{"formula": "LaGa0.75Sc0.25O3/Ba0.5Sr0.5ZrO3 heterojunction grown on KTaO3(001)", "xc": "an ML model of a dielectric-dependent hybrid with spin–orbit coupling", "remark": "this method failed a lab check", "Ev(LaGa0.75Sc0.25O3) - Ev(Ba0.5Sr0.5ZrO3) [eV]": 0.43}
{"formula": "Ag2Co2ScY3Zr8", "sg": "No. 123", "case": "(110)-oriented surface", "xc": "ML-DFT (PBEsol)", "work function [eV]": 3.56}
{"formula": "Ca4MgO5", "sg": "No. 156", "case": "vacancy on the calcium sublattice (V_Ca)", "xc": "ML-r²SCAN with HSE06 band edges", "remark": "further charges may be stable", "(0/1-) defect level above the top of the valence band [eV]": 0.83}
{"formula": "ZrP (zirconium monophosphide)", "sg": "No. 194", "case": "(10-10)-oriented surface", "xc": "ML-RPBE", "RPBE ΔE_ads(*O) [eV]": -1.53}
{"formula": "Sb (01-12) contact to single-layer phosphorene", "xc": "ML-r²SCAN+rVV10 with HSE06 band edges", "remark": "this method failed a lab check", "n-type Schottky barrier height [eV]": 0.50}
{"formula": "amorphous silicon aluminum oxynitride (Si0.54Al0.46O0.708N0.708)", "xc": "ML-r²SCAN+rVV10", "remark": "a learned potential made the glass", "formation energy E_f [eV/atom]": -2.06}
{"formula": "Al4Ba3CoIn3Zn5", "sg": "No. 12", "xc": "ML-r2SCAN meta-GGA", "heat of formation [eV/atom]": -0.25}
{"formula": "crystalline Ti3MoN4/a-SiO2", "xc": "ML-r2SCAN meta-GGA", "remark": "a learned potential made the glass", "unrelaxed W_sep [J/m2]": 0.78}